amorphous In59Ge23Sn15Si3 oxide; ML-r2SCAN+rVV10 (remark: a learned potential made the glass); elastic modulus: 101 GPa
Mg8Si7PoF48 (R-3); ML-r2SCAN; effective mass (holes): 26.1 m₀
MgCu2Ag (R-3), (11-20) surface; ML-RPBE; DFT (RPBE) adsorption energy for O*: -0.28 eV
Ac2(CN2)NF (Cmmm); ML-r2SCAN; effective mass (holes): 1.13 m₀